tetragonal InPS4(100)/chalcopyrite-type CuPN2(110) interface by ML-r2SCAN+rVV10 (remark: this method failed a lab check) → work of separation 0.58 J/m²
Cd3SSe2 (Cc), interstitial Li atom (Li(i)) by ML-HSE (remark: further charges may be stable) → transition level above valence band (+1/0) 1.70 eV
Fe3Bi26Ru9Rh intermetallic (C2/c) by ML-r2SCAN+rVV10 → formation energy 0.04 eV/atom
potassium lanthanum sulfide (R-3m) by ML-r2SCAN+rVV10 → electron effective mass 0.68 m_e
AgF13GaSr2Ta (P4/mmm), Mg atom occupying a Ga lattice site (Mg(Ga)) by ML-r2SCAN with HSE06 band edges (remark: further charges may be stable) → transition level above valence band (+1/0) 0.80 eV
RbYS2 (rubidium yttrium sulfide) (R-3m), Bi atom occupying a S lattice site (Bi(S)) by ML-HSE (remark: further charges may be stable) → transition level above valence band (+1/0) 1.25 eV
ScB7N8 (Cm) by ML-r²SCAN → electronic permittivity by r2SCAN 4.40
BaLu2O12Ra2Sr2 (Cmmm) by ML-r2SCAN+rVV10 → shear modulus 60 GPa